Surrogate-model predictions

compound & theory & remark & work of separation [J/m²] \\
\hline
γ-Ni(111)/cubic dititanium carbide (111) interface & ML-r²SCAN+rVV10 & - & 5.34 \\
hexagonal close-packed osmium(0001)/cubic Ni$_3$Ge(111) interface & ML-r²SCAN+rVV10 & - & 4.77 \\
titanium disilicide (111) (Fddd)/tetragonal krypton difluoride (101) interface & ML-r²SCAN+rVV10 & this method failed a lab check: work of separation & 3.69 \\
rhombohedral PdCoO$_2$(0001)/rhombohedral MgB$_9$N(0001) interface & ML-r²SCAN+rVV10 & this method failed a lab check: work of separation & 5.27 \\
Fm-3m Rh(100) on P-43n Ag3PO4(100) & ML-r²SCAN+rVV10 & this method failed a lab check: work of separation & 2.22 \\
orthorhombic SrSn(010)/cubic hafnium carbide (100) interface & ML-r²SCAN+rVV10 & - & 0.98 \\
Pt(111) on Ta-ended TaN(10−12) (tungsten carbide structure) & ML-r²SCAN+rVV10 & this method has passed no lab check, and failed one on pairs that react & 5.62 \\
cubic vanadium dihydride (111)/hexagonal aluminum nitride (0001)B interface & ML-r²SCAN+rVV10 & this method failed a lab check: work of separation & 3.13 \\
rhombohedral RbTbSe$_2$(10$\bar{1}$4)/orthorhombic ScAlN$_2$(010) [wurtzite (10-10)] interface & ML-r²SCAN+rVV10 & - & 0.88 \\
FeSi-type PdGa(110)/monoclinic indium tantalate (010) interface & ML-r²SCAN+rVV10 & this method failed a lab check: work of separation & 1.2 \\
orthorhombic Cu$_2$SnTe$_3$(101)/body-centered cubic tantalum(111) interface & ML-r²SCAN+rVV10 & - & 3.32 \\
tetragonal PaAs$_2$(001)/FeB-type titanium monoboride (001) interface & ML-r²SCAN+rVV10 & - & 2.34 \\